Surrogate-model predictions

ML-r²SCAN+rVV10 run on cubic Ba₃SnO(111)/rhombohedral Sb₂Te₃(0001) (remark: this method failed a lab check: work of separation) finished: work of interfacial separation = 1.16 J m-2
ML-r²SCAN+rVV10 run on hexagonal Sc₅Si₃(10-10)/bcc Nb(110) finished: work of interfacial separation = 3.86 J m-2
ML-r²SCAN+rVV10 run on cubic TiW(110) [bcc (110)]/SiC(110) (F-43m) (remark: this method failed a lab check: work of separation) finished: work of interfacial separation = 5.12 J m-2
ML-r²SCAN+rVV10 run on orthorhombic PdGe(101)/hexagonal SrCuAs(0001) (remark: this method failed a lab check: work of separation) finished: work of interfacial separation = 1.18 J m-2
ML-r²SCAN+rVV10 run on cubic Ca(100)/L12 VRh₃(110) finished: work of interfacial separation = 3.41 J m-2
ML-r²SCAN+rVV10 run on fcc Pd(111)/rhombohedral BaTiF₆(11-20) (remark: this method failed a lab check: work of separation) finished: work of interfacial separation = 0.46 J m-2
ML-r²SCAN+rVV10 run on hexagonal NbN(10-11)/orthorhombic LaRh(010) finished: work of interfacial separation = 2.33 J m-2
ML-r²SCAN+rVV10 run on monoclinic HfSe₃(001)/tetragonal ZnGeP₂(110) finished: work of interfacial separation = 0.38 J m-2